Machine-learning estimates, not calculations

Within surrogate hybrid DFT (HSE06), the tellurium-zirconium pair (Te_O–Zrᵢ) in monoclinic zirconium(IV) oxide (P2₁/c) is found to have a binding energy (positive if they attract) (Te_O(0) + Zr_i(0) → Te_O–Zr_i(0)) of 0.75 eV.